# Estimates from a network trained on simulations for materials that may not exist (not calculations)

Task: estimate the ML-DFT-r2SCAN result for crystalline CoMg on amorphous HfO2 with 2 O/nm² between them (remark: a learned potential made the glass; this method failed a lab check).
Answer: effective work function 3.65 eV

Task: estimate the ML-DFT-r2SCAN result for the Al<sub>2</sub>O<sub>3</sub>/Tc<sub>3</sub>Pt interface (remark: a learned potential made the glass; this method failed a lab check).
Answer: effective work function 4.53 eV

Q: What does ML-DFT-r2SCAN give for crystalline NbZrN2 on amorphous Al2O3 with 7 O/nm² between them (remark: a learned potential made the glass; this method failed a lab check)?
A: The effective work function is 5.21 eV.

Q: What does ML-DFT-r2SCAN give for the HfO<sub>2</sub>/largely disordered Sc<sub>3</sub>Ni interface, with 2 O/nm² at the interface (remark: a learned potential made the glass; this method failed a lab check)?
A: The effective work function is 3.44 eV.

Task: estimate the ML-DFT-r2SCAN result for the ZrO<sub>2</sub>/crystalline In<sub>3</sub>YN<sub>4</sub> interface (remark: a learned potential made the glass; this method failed a lab check).
Answer: effective work function 4.00 eV

Q: What does ML-DFT-r2SCAN give for the HfO<sub>2</sub>/crystalline In<sub>3</sub>Ir interface (remark: a learned potential made the glass; this method failed a lab check)?
A: The effective work function is 4.08 eV.

Q: What does ML-DFT-r2SCAN give for the HfO<sub>2</sub>/In<sub>3</sub>Mo interface (remark: a learned potential made the glass; this method failed a lab check)?
A: The effective work function is 3.98 eV.

Q: What does ML-DFT-r2SCAN give for the HfSiO<sub>4</sub>/largely disordered Lu<sub>3</sub>Nb interface (remark: a learned potential made the glass; this method failed a lab check)?
A: The effective work function is 3.64 eV.

Q: What does ML-DFT-r2SCAN give for the HfSiO<sub>4</sub>/Nb<sub>3</sub>Mg interface (remark: a learned potential made the glass; this method failed a lab check)?
A: The effective work function is 3.75 eV.

Task: estimate the ML-DFT-r2SCAN result for the SiO<sub>2</sub>/Pt<sub>3</sub>Co interface (remark: a learned potential made the glass; this method failed a lab check).
Answer: effective work function 5.04 eV

Task: estimate the ML-DFT-r2SCAN result for the HfO<sub>2</sub>/Y<sub>3</sub>Ba interface, with 7 O/nm² at the interface (remark: a learned potential made the glass; this method failed a lab check).
Answer: effective work function 3.25 eV

Task: estimate the ML-DFT-r2SCAN result for the SiO<sub>2</sub>/MnAu interface (remark: a learned potential made the glass; this method failed a lab check).
Answer: effective work function 4.51 eV

Q: What does ML-DFT-r2SCAN give for the SiO<sub>2</sub>/Ir<sub>3</sub>Sb interface (remark: a learned potential made the glass; this method failed a lab check)?
A: The effective work function is 4.67 eV.

Task: estimate the ML-DFT-r2SCAN result for the ZrO<sub>2</sub>/W<sub>3</sub>Tc interface (remark: a learned potential made the glass; this method failed a lab check).
Answer: effective work function 4.09 eV

Q: What does ML-DFT-r2SCAN give for the HfO<sub>2</sub>/AgCu interface (remark: a learned potential made the glass; this method failed a lab check)?
A: The effective work function is 3.99 eV.

Task: estimate the ML-DFT-r2SCAN result for crystalline Re3Ta on amorphous HfSiO4 (remark: a learned potential made the glass; this method failed a lab check).
Answer: effective work function 4.50 eV